Surrogate-model predictions

Within estimated r2SCAN+rVV10, LiPd(10-10) grown on CaHI(001) (remark: this method failed a lab check: work of separation) is found to have an interface separation energy of 0.7 J/m².
Ti₃AlN(100) grown on Hf₅Te₄(110) was studied in estimated r2SCAN+rVV10, where its interface separation energy equals 1.57 J/m².
Within estimated r2SCAN+rVV10, FeNi₃(100) grown on RbCaF₃(100) (remark: this method failed a lab check: work of separation) is found to have an interface separation energy of 0.64 J/m².
Within estimated r2SCAN+rVV10, CoSi₂(111) grown on FeNi₃(111) is found to have an interface separation energy of 3.99 J/m².
Within estimated r2SCAN+rVV10, WSi₂(001) grown on Sr(10-11) is found to have an interface separation energy of 2.38 J/m².
Within estimated r2SCAN+rVV10, TaP(001) grown on SrSi₆N₈(100) (remark: this method failed a lab check: work of separation) is found to have an interface separation energy of 3.68 J/m².
Within estimated r2SCAN+rVV10, YCo₅(10-10) grown on Ta(110) is found to have an interface separation energy of 4.97 J/m².
Within estimated r2SCAN+rVV10, HgIn(01-12) grown on hexagonal MoTe₂(0001) (remark: this method failed a lab check: work of separation) is found to have an interface separation energy of 0.5 J/m².
Pd₂₀Te₇(11-20) grown on InTe(111) was studied in estimated r2SCAN+rVV10, where its interface separation energy equals 1.7 J/m².
VB₂(10-11) grown on YCo₅(10-10) was studied in estimated r2SCAN+rVV10, where its interface separation energy equals 3.97 J/m².
Within estimated r2SCAN+rVV10, Be(0001) in contact with rock salt-structured BaO(110) (remark: this method failed a lab check: a work of adhesion's change between two substrates) is found to have a work of interfacial separation per unit area of 0.68 J/m².
Ba(110) in contact with SiO₂(101) (α-cristobalite type) was studied in estimated r2SCAN+rVV10 (remark: this method failed a lab check: a work of adhesion's change between two substrates), where its work of interfacial separation per unit area equals 0.35 J/m².
Within estimated r2SCAN+rVV10, Co₂MnAl(111) grown on RuAl(110) is found to have an interface separation energy of 4.32 J/m².
Within estimated r2SCAN+rVV10, P63/mmc La(0001) on C2221 Y3TaO7(110) (remark: this method failed a lab check: work of separation) is found to have an interface separation energy of 1.84 J/m².
RuAl(110) grown on Mo₂C(101) was studied in estimated r2SCAN+rVV10, where its interface separation energy equals 4.32 J/m².
Within estimated r2SCAN+rVV10, Fm-3m LaBi(100) on Pm-3m YMg(111) is found to have an interface separation energy of 1.32 J/m².
Within estimated r2SCAN+rVV10, P-3m1 TiS2(0001) on F-43m InP(110) is found to have an interface separation energy of 0.35 J/m².
Within estimated r2SCAN+rVV10, TaSb₂(001) grown on Ti₃Se₄(10-10) is found to have an interface separation energy of 2.31 J/m².
Ag₂ZnSnS₄(001) grown on NiCl₂(0001) was studied in estimated r2SCAN+rVV10, where its interface separation energy equals 0.28 J/m².
Within estimated r2SCAN+rVV10, Pm-3m CsBr(110) on Ama2 Sr2SnS4(010) is found to have an interface separation energy of 0.5 J/m².
Within estimated r2SCAN+rVV10, Fm-3m Na2O(111) on Cmc21 K2Se3(110) is found to have an interface separation energy of 0.3 J/m².
Within estimated r2SCAN+rVV10, Fd-3m Ge(100) on I-42d CuInTe2(001) is found to have an interface separation energy of 1.31 J/m².
Within estimated r2SCAN+rVV10, NbSe₂(0001) grown on Si(111) (remark: this method failed a lab check: work of separation) is found to have an interface separation energy of 1.42 J/m².
LuN(100) grown on TeO₂(101) was studied in estimated r2SCAN+rVV10, where its interface separation energy equals 1.35 J/m².
Within estimated r2SCAN+rVV10, Im-3m Cr(110) on Pm-3m YZn(110) is found to have an interface separation energy of 2.9 J/m².
Within estimated r2SCAN+rVV10, I41/amd SrCu2O2(100) on Pnna BiTaO4(010) is found to have an interface separation energy of 1.09 J/m².
LaCd(111) grown on Nb₂GaC(0001) was studied in estimated r2SCAN+rVV10, where its interface separation energy equals 2.87 J/m².
PbSe(100) grown on ZnSe₂(100) was studied in estimated r2SCAN+rVV10, where its interface separation energy equals 0.57 J/m².
Within estimated r2SCAN+rVV10, Fm-3m VN(100) on P6/mmm TaB2(10-12) is found to have an interface separation energy of 2.87 J/m².
Hf₂S(0001) grown on LaMg₂(110) was studied in estimated r2SCAN+rVV10, where its interface separation energy equals 2.51 J/m².
Within estimated r2SCAN+rVV10, MgO(100) grown on Li₃N(10-10) is found to have an interface separation energy of 0.54 J/m².
Within estimated r2SCAN+rVV10, TbTe(100) grown on BaAl₂O₄(0001) (remark: this method failed a lab check: work of separation) is found to have an interface separation energy of 1.04 J/m².